- LaOBr(001)/Pd3B(010): ML-r2SCAN+rVV10 (remark: this method failed a lab check) work of separation 0.71 J/m²
- amorphous Zr53Fe41Hf6: ML-r2SCAN (remark: a learned potential made the glass; the modulus is about 15% above a fully relaxed glass's) Young's modulus 76 GPa
- YGa0.25Lu0.75O3/BaTiO3 on KNbO3(001): an ML model of a dielectric-dependent hybrid + spin-orbit coupling (remark: this method failed a lab check) electron barrier from the first layer into the second -2.87 eV
- antiperovskite Sr3BiN, V_N×, N-rich: ML-r2SCAN+rVV10 defect formation energy 2.46 eV
- La2MnMgAs2O2 in P-4m2, temp. 300 K: ML-r2SCAN isotopically pure lattice thermal conductivity 7.9 W/(m K)
- a-In0.86Sn0.14O1.57: ML-r2SCAN+rVV10 (remark: a learned potential made the glass) density 6.86 g/cm³
- NbCr2 on α-Ga2O3(0001): ML-r2SCAN interface energy -1.66 J/m²
- ScSbSe3 in Fddd: ML-r2SCAN+rVV10 energy of formation -1.10 eV per atom
- a-As4Ge17Se13Te66: ML-r2SCAN+D3 (remark: a learned potential made the glass) formation energy 0.05 eV/atom
- Na2TaNbO4 in P-1: ML-HSE06 predicted band gap 1.83 eV
- MgPdF6 (magnesium palladium fluoride) in P-1: ML-r2SCAN+U mean electron mass 5.8 electron masses
- RaThMgSe4 (radium thorium magnesium selenide) in C222: ML-r2SCAN+rVV10 shear modulus 21.8 GPa
- Ni3La on amorphous HfO2: ML-r2SCAN (remark: a learned potential made the glass) unrelaxed work of separation 2.49 J/m²
- GeBi2Se4 homobilayer: ML-r2SCAN+rVV10 (remark: this method failed a lab check) work of separation 0.302 J/m²
- LaMgCdTeO6 in P-1: ML-r2SCAN+U+rVV10 energy of formation -2.28 eV per atom
- ordered Mg0.5Zn0.5O (100) surface in I41/amd: ML-r2SCAN+rVV10 surface energy 1.15 J/m²
- AlAsSe4 in I-4, V_As×, As-rich: ML-r2SCAN+rVV10 defect formation energy 2.22 eV
- V4Co5As5 in I-4: ML-r2SCAN+D4 shear modulus 88 GPa
- Ga5IrTi3O15 (gallium iridium titanium oxide) in P-1, (001)-oriented surface: an ML model of the study of adsorption in HSE06+D4 (starting from r2SCAN's structures) adsorption energy of H by HSE06+D4 -0.10 eV
- GdBO3 in P-3m1: ML-r2SCAN electronic permittivity by r2SCAN 3.45
- Zr10V3Sn3 intermetallic in P-62m: ML-r2SCAN+rVV10, quasi-harmonic to first order mean linear thermal expansion at 300 K by r2SCAN 7.9 10⁻⁶/K
- Ca3WO6(001) with an InGaN2(010) [wurtzite (10-10)] overlayer: ML-r2SCAN+rVV10 with HSE06 band edges valence offset (film less substrate) 2.16 eV
- a-As13Nb37Se50: ML-r2SCAN+rVV10 (remark: a learned potential made the glass) Young's modulus 52.8 GPa
- BaIn2Se2 (barium indium selenide) in R-3m, (10-14)-oriented surface, from the bulk band edges: ML-HSE06 ionization potential 3.48 eV